Surrogate-model predictions

formula	symmetry	case	functional	remark	result
zinc-blende GaAs	-	first-neighbour pair formed by the Na_i defect and Sc on the Ga sublattice	ML-HSE06	-	neutral complex dissociation energy 0.1 eV
m-ZrO2	-	Ca substituting for Zr next to the Zr vacancy	ML-HSE06	shallow levels aren't counted	0/-2 level relative to the VBM 1.53 eV
4H-SiC	-	substitutional K on the C site adjacent to a single Ni interstitial	estimated HSE06	shallow levels aren't counted	thermodynamic charge transition level (-1/-2) from the valence band 2.27 eV
wurtzite ZnO	-	Re on Zn's site next to interstitial Co	ML-predicted HSE06	-	complex binding energy with E_F at the valence band's top -2.63 eV
BN	-	interstitial Br atoms in the -1 charge state, zinc-blende	ML-r2SCAN	-	migration barrier 2.43 eV
monoclinic HfO2	P21/c	W on Hf's site next to interstitial Be	estimated HSE06	shallow levels aren't counted	transition level below conduction band (+4/+3) 3.34 eV
alpha-Al2O3	R-3c	Sn-on-Al substitution paired with substitutional Y on the Al site at nearest-neighbour distance	ML-HSE06	-	binding energy when E_F lies at the valence band's top -0.29 eV
HfZrO4	Pc	Mn occupying one Hf site adjacent to W occupying one Zr site, an ordered alloy	estimated HSE06	-	pair binding energy for a Fermi level at the conduction band's bottom -0.96 eV
germanium	-	mobile interstitial F, q = +1	surrogate r2SCAN	-	diffusion barrier 1.15 eV